Estimated by a model fitted to DFT

beta-Ga2O3, Cu_i-Li_i complex by ML-HSE06 => complex binding energy with E_F at the host's own trapped hole's level -0.56 eV
rutile GeO2 [P42/mnm], single Zn atom replacing Ge and an interstitial H atom side by side by estimated HSE06 => Fermi-level-dependent binding energy at the valence band's top 0.4 eV
alpha-quartz SiO2 [P3221], P_Si substitution beside Cu at a Si site by ML-estimated HSE06 => neutral binding energy 6.37 eV
β-Si3N4, In_Si-H_i pair by ML-HSE06 => binding energy of the neutral pair 4.52 eV
molybdenite (MoS2) [P63/mmc], Cu on Mo's site next to Se on S's site by ML-estimated HSE06 => E_B (neutral) 0.13 eV
CaF2 [Fm-3m], Si on the F site paired with a F vacancy in charge state 0, fluorite-type by estimated r2SCAN => hopping barrier for long-range diffusion 1.78 eV
BN [F-43m], Na_B substitution next to a Fe atom at an interstitial site by ML-predicted HSE06 (remark: shallow levels aren't counted) => +2/+1 transition level relative to the CBM (downward) 5.52 eV
zinc-blende ZnSe, Cu atom occupying a Zn site paired with P on the Zn site by ML-predicted HSE06 (remark: shallow levels aren't counted) => charge transition level (+1/0) below the conduction band minimum 2.16 eV